Surrogate-model predictions (not simulated directly)

ML-r2SCAN predicts that largely disordered BaRu on amorphous ZrO2 with 2 O/nm² between them (remark: a learned potential made the glass) has a unrelaxed work of separation of 3.07 J/m². ML-r2SCAN gives crystalline IrNb on top of a-HfO2 (remark: a learned potential made the glass) a unrelaxed work of separation of 3.78 J/m².